Estimates for ideal, clean interfaces

* P4/mbm Nb3Si2(100) on Cmc21 Ag2GeS3(100): ML-estimated r2SCAN+rVV10 (remark: this method failed a lab check: work of separation) work of separation 2.7 J/m²
* YMg (100) on a HfN (100) substrate: ML-estimated r2SCAN+rVV10 work of separation 1.91 J/m²
* Ag (111) on a LaOBr (001) substrate: ML-estimated r2SCAN+rVV10 (remark: this method failed a lab check: work of separation) work of separation 0.38 J/m²
* P63/mmc Zr(10-11) on I41md NbAs(103): ML-estimated r2SCAN+rVV10 work of separation 4.08 J/m²
* Pnnm PtGe2(110) on Fd-3m MgAl2O4(100): ML-estimated r2SCAN+rVV10 (remark: this method failed a lab check: work of separation) work of separation 1.01 J/m²
* Co (0001) on Co-terminated CoSi (111) (FeSi type): ML-estimated r2SCAN+rVV10 (remark: this method has passed no lab check, and failed one on pairs that react) work of separation 3.75 J/m²
* CuTe (001) on a WC (10-10) substrate: ML-estimated r2SCAN+rVV10 work of separation 0.56 J/m²
* cubic NbN (100) on a TiGe₂ (111) substrate: ML-estimated r2SCAN+rVV10 work of separation 1.51 J/m²
* NbAs (001) on a V₃B₂ (110) substrate: ML-estimated r2SCAN+rVV10 work of separation 4.71 J/m²
* P42/mnm CoF2(100) on Fm-3m Li3Sb(111): ML-estimated r2SCAN+rVV10 work of separation 1.12 J/m²
* RhTe (10-11) on an AlAs (110) substrate: ML-estimated r2SCAN+rVV10 (remark: this method failed a lab check: work of separation) work of separation 1.23 J/m²
* Mo (110) on a BaAl₂O₄ (0001) substrate: ML-estimated r2SCAN+rVV10 (remark: this method failed a lab check: work of separation) work of separation 1.8 J/m²